Surrogate-model predictions

Formula & Symmetry & System & Functional & Remark & Result \\
\hline
argutite (germanium dioxide) & - & Sb_{Ge}-Fe_{i} complex & estimated HSE06 & - & pair binding energy (isolated defects minus complex) for Fermi energy at the valence band edge -1.37 eV \\
beta-Ga2O3 & C2/m & Ta on Ga's site next to a vacancy of Ga & ML-HSE06 & shallow levels aren't counted & (0/−1) level relative to the valence band maximum 1.51 eV \\
wurtzite gallium nitride & P63mc, #186 & interstitial W diffusion, 1+ charge state & estimated HSE06 & - & migration barrier 1.36 eV \\
B4 zinc oxide & - & N_{O}-Cr_{i} complex & ML-HSE06 & shallow levels aren't counted & (+3/+2) level's depth below the conduction band minimum 2.33 eV \\
3C-silicon carbide & F-43m, #216 & B_{C}-Ga_{C} complex & ML-predicted HSE06 & - & pair binding energy (isolated defects minus complex) for B_{C}[0] + Ga_{C}[0] -> (B_{C}–Ga_{C})[0] 1.25 eV \\
bcc tantalum & Im-3m, #229 & diffusion of the Sb_{Ta}-V_{Ta} complex & ML-predicted r2SCAN & - & migration barrier 1.06 eV \\
cubic yttrium oxide & Ia-3, #206 & Mg_{Y}-Si_{Y} complex & ML-estimated HSE06 & shallow levels aren't counted & (+2/+1) level relative to the valence band maximum 0.92 eV \\
diamond (carbon) & - & Te_{C}-H_{i} complex & estimated HSE06 & - & pair binding energy (isolated defects minus complex) for Fermi energy at mid-gap 2.53 eV \\
zinc-blende ZnSe & F-43m, #216 & Ni_{Zn}-H_{i} complex & estimated HSE06 & shallow levels aren't counted & (0/−1) level relative to the valence band maximum 1.78 eV \\
cuprous oxide & Pn-3m, #224 & In_{Cu}-P_{Cu} complex & ML-estimated HSE06 & shallow levels aren't counted & (+1/0) level relative to the valence band maximum 1.22 eV \\
cubic boron arsenide & F-43m, #216 & Hf_{B}-Te_{As} complex & surrogate HSE06 & - & pair binding energy (isolated defects minus complex) for Hf_{B}[+1] + Te_{As}[+1] -> (Hf_{B}–Te_{As})[+2] -0.59 eV \\
h-boron nitride & - & O_{N}-Sn_{B} complex & surrogate HSE06 & shallow levels aren't counted & (0/−1) level's depth below the conduction band minimum 0.3 eV \\
rock-salt tantalum carbide & Fm-3m, #225 & diffusion of the Zr_{C}-V_{C} complex & estimated r2SCAN & - & migration barrier 4.2 eV \\
α-quartz silica & - & Hf_{Si}-N_{i} complex & ML-estimated HSE06 & shallow levels aren't counted & (+2/+1) level's depth below the conduction band minimum 7 eV \\
silicon-I & - & Ag_{Si}-C_{i} complex & estimated HSE06 & - & pair binding energy (isolated defects minus complex) for Ag_{Si}[0] + C_{i}[+1] -> (Ag_{Si}–C_{i})[+1] 1.38 eV \\
CuAu-type In0.5Ga0.5As & - & Mg_{In}-W_{Ga} complex, an ordered alloy & estimated HSE06 & - & pair binding energy (isolated defects minus complex) for neutral defects 0.91 eV \\
A-lanthanum oxide & - & Zn_{La}-Ni_{i} complex & surrogate HSE06 & shallow levels aren't counted & (+1/0) level relative to the valence band maximum 2.42 eV \\
antiferrodistortive strontium titanate & - & La_{Sr}-Ni_{i} complex & ML-HSE06 & - & pair binding energy (isolated defects minus complex) for Fermi energy at the conduction band edge -0.03 eV \\
Al2O3 & R-3c & As migration by the interstitial mechanism, corundum, charge +1 & ML-estimated r2SCAN & - & migration barrier 2.02 eV \\
zinc-blende indium phosphide & - & Fe_{i}-Fe_{i} complex & ML-predicted HSE06 & - & pair binding energy (isolated defects minus complex) for neutral defects 0.33 eV \\
monoclinic hafnium oxide & P21/c, #14 & N_{O}-V_{Hf} complex & estimated HSE06 & - & pair binding energy (isolated defects minus complex) for N_{O}[−1] + V_{Hf}[−4] -> (N_{O}–V_{Hf})[−5] -1.02 eV \\
cubic calcium fluoride & - & Ga_{Ca}-Ga_{Ca} complex & estimated HSE06 & - & pair binding energy (isolated defects minus complex) for Ga_{Ca}[−1] + Ga_{Ca}[−1] -> (Ga_{Ca}–Ga_{Ca})[−2] 0.5 eV \\
monoclinic zirconia & - & W_{Zr}-F_{i} complex & surrogate HSE06 & - & pair binding energy (isolated defects minus complex) for W_{Zr}[+1] + F_{i}[−1] -> (W_{Zr}–F_{i})[0] 0.4 eV \\
zinc-blende gallium phosphide & F-43m, #216 & Br_{P}-H_{i} complex & surrogate HSE06 & shallow levels aren't counted & (+3/+1) level relative to the valence band maximum 0.16 eV \\